Estimates, from a fitted model

compound | ML-estimated thermal conductivity κ [W/(m K)]
CrSc<sub>8</sub>S<sub>8</sub>I<sub>2</sub>Cl<sub>9</sub> = 2.03
Ge<sub>0.41</sub>Pb<sub>0.59</sub>Se = 0.59
SrSe<sub>3</sub> = 1.16
RbF<sub>0.97</sub>Cl<sub>0.03</sub> = 1.80
Sn<sub>2</sub>YNaSe<sub>6</sub> = 0.84
AlS (P6<sub>3</sub>/mmc) = 12.1
HgCr<sub>2</sub>Cl<sub>7</sub> = 1.18
ErAsO<sub>4</sub> = 9.2
WCs<sub>3</sub>NO<sub>3</sub> = 0.77
In<sub>2</sub>Na<sub>3</sub>P<sub>3</sub> = 2.50
Mn<sub>5</sub>Ge<sub>3</sub>O<sub>12</sub> = 4.10
Cd<sub>2</sub>Li<sub>6</sub>O<sub>5</sub> = 4.84
Zr<sub>0.63</sub>Y<sub>0.37</sub>O<sub>1.926</sub> = 2.76
GeH<sub>5</sub>S = 2.39
TiP<sub>2</sub>O<sub>3</sub>I<sub>8</sub> = 0.79
AgLiS = 1.16
Ca1.008Mg0.984Fe0.005Mn0.003C1.94Na0.06O6 = 5.9
CdNb<sub>2</sub>S<sub>6</sub> (C2/m) = 2.69
CeAsSe<sub>2</sub>N = 1.59
Cd<sub>0.1</sub>Hg<sub>0.9</sub>Te = 0.93
Ba<sub>0.69</sub>Sr<sub>0.31</sub>F<sub>2</sub> = 3.11
Te<sub>2</sub>Sn = 1.66
Cd<sub>0.32</sub>Ni<sub>0.68</sub>Se = 4.60
GaSi<sub>2</sub>KO<sub>6</sub> = 3.83
CuSbTeCl2 = 0.81
Si<sub>2</sub>SbAuO<sub>8</sub> = 6.7
Cd<sub>3</sub>Na<sub>2</sub>Ge<sub>3</sub>O<sub>10</sub> = 3.02
Ag<sub>2</sub>BaO<sub>2</sub> = 1.11
Mg<sub>3</sub>PrP<sub>3</sub> (P6<sub>3</sub>/mmc) = 3.24
Li<sub>8</sub>CeSi<sub>6</sub>O<sub>18</sub> = 3.99
Ca0.94Sr0.06F2 = 6.1
As<sub>2</sub>NiZr = 10.4